Estimates from a network trained on simulations for materials that may not exist (not simulated directly)

Calculations on Zr₂GeC(101̄0) (P6₃/mmc) with ML-r²SCAN yield an adsorption energy E_ads of O at the r2SCAN level of -1.49 eV.